Machine-learning estimates, not calculations

| Crystal | Space group | Case | Functional | Result |
|---|---|---|---|---|
| monoclinic HfO2 | P21/c | 1NN complex of a single Cu interstitial with the F_i defect | ML-estimated HSE06 | energy gain upon Cu_i(+2) + F_i(-1) → Cu_i–F_i(+1) 0.86 eV |
| α-quartz SiO2 | P3221 | As in place of one Si atom paired with Nb replacing a Si atom | surrogate HSE06 | binding energy (positive if they attract) (As_Si(-1) + Nb_Si(-1) → As_Si–Nb_Si(-2)) 0.29 eV |
| bulk hexagonal BN | - | Ge on B's site next to Sn on B's site | ML-predicted HSE06 | binding energy (positive if they attract) (Ge_B(-1) + Sn_B(-1) → Ge_B–Sn_B(-2)) -0.07 eV |
| wurtzite GaN | - | nearest-neighbor pair of a N_i interstitial and an extra, interstitial Cu atom | estimated HSE06 | binding energy for all-neutral constituents 2.24 eV |
| 4H-SiC | - | Cl-on-C substitution as a nearest neighbour of one Ti atom in place of a host C atom | ML-estimated HSE06 | binding energy of the -1 complex 0.53 eV |
| β-Ga2O3 | - | nearest-neighbor pair of Mo replacing a Ga atom and Be in place of one Ga atom | ML-HSE06 | stabilization energy of the pair in Be_Ga(-1) + Mo_Ga(+3) → Be_Ga–Mo_Ga(+2) 1.4 eV |
| bulk 2H-WS2 | - | one N atom in place of a host S atom immediately neighbouring the Fe-on-W substitution | estimated HSE06 | binding energy (positive if they attract) (between neutral defects) 0.1 eV |
| hexagonal La2O3 | - | C atom occupying a La site paired with F on the O site | estimated HSE06 | binding energy for C_La(+1) + F_O(+1) → C_La–F_O(+2) 0.45 eV |
| zinc-blende GaAs | F-43m | N substituting for As paired with one Na atom in place of a host Ga atom at nearest-neighbour distance | estimated HSE06 | binding energy (positive if they attract) (N_As(0) + Na_Ga(0) → N_As–Na_Ga(0)) 0.96 eV |
| CuAu-type InGaAs2 | - | complex of a Si_In substitution and a F atom at an interstitial site, an ordered alloy | estimated HSE06 | neutral binding energy 1.03 eV |
| diamond cubic Si | - | In atom occupying a Si site beside Ba in place of one Si atom | ML-HSE06 | energy gain upon Ba_Si(0) + In_Si(-1) → Ba_Si–In_Si(-1) 1.1 eV |
| Hf0.5Zr0.5O2 in hafnia's polar orthorhombic form, with Hf and Zr in alternate (001) planes | - | nearest-neighbor pair of an extra, interstitial nitrogen atom and a Co_i interstitial | surrogate HSE06 | Fermi-level-dependent binding energy at the conduction band's bottom 0.45 eV |
| SiGe, ordered as zinc blende (the real alloy is random) | - | V_Ge-Fe_i pair | ML-predicted HSE06 | neutral binding energy 1.81 eV |
| Ge-I | - | Bi_Ge-K_i complex | ML-predicted HSE06 | charge-neutral pair binding energy 0.02 eV |
| zinc-blende InP | - | F_P substitution paired with a K interstitial | estimated HSE06 | binding energy (attraction positive) for F_P(0) + K_i(+1) → F_P–K_i(+1) 0.52 eV |
| zinc-blende ZnS | - | nearest-neighbour pair of Hf occupying one Zn site and the S-on-Zn substitution | surrogate HSE06 | Fermi-level-dependent binding energy at the conduction band's bottom 0.75 eV |
| rutile TiO2 | P42/mnm | 1NN complex of an interstitial Mn atom with an extra Cu atom between lattice sites | surrogate HSE06 | energy released by the reaction Cu_i(+3) + Mn_i(+4) → Cu_i–Mn_i(+7) -0.39 eV |
| wurtzite AlN | P63mc | nearest-neighbor pair of tungsten on the aluminum site and chlorine at a nitrogen site | ML-estimated HSE06 | binding energy (positive if they attract) (Cl_N(+2) + W_Al(+2) → Cl_N–W_Al(+4)) -1.73 eV |
| diamond | - | nearest-neighbor pair of a Cu atom at an interstitial site and a Zn atom occupying a C site | ML-predicted HSE06 | binding energy (attraction positive) for Zn_C(-1) + Cu_i(+1) → Zn_C–Cu_i(0) 2.84 eV |
| cuprite Cu2O | - | complex of Sn at a site normally held by Cu and one Be atom in place of a host Cu atom at nearest-neighbour separation | estimated HSE06 | charge-conserving binding energy for Be_Cu(0) + Sn_Cu(0) → Be_Cu–Sn_Cu(0) 0.7 eV |
| alpha-Al2O3 | R-3c | one Be atom in place of a host Al atom immediately neighbouring Mg at a site normally held by Al | ML-estimated HSE06 | binding energy associated with Be_Al(+2) + Mg_Al(0) → Be_Al–Mg_Al(+2) 0.5 eV |
| β-Si3N4 | - | S occupying one N site in the first coordination shell of a single Zn atom replacing Si | ML-predicted HSE06 | binding energy associated with S_N(-1) + Zn_Si(-2) → S_N–Zn_Si(-3) -0.28 eV |